crystal; system; theory; ionization energy [eV]
γ-Bi2MoO6; (100) facet, from the bulk band edges; ML-HSE06 hybrid DFT; 7.72